crystal; functional; remark; result
Ru7B3 (0001)/Ag2ZnSnS4 (103) interface; ML-r2SCAN+rVV10 with HSE06 band edges; this method failed a lab check; electron barrier 0.46 eV
Au (111)/LiI (100) stack; ML-r2SCAN+rVV10; this method failed a lab check; work of separation 0.48 J/m²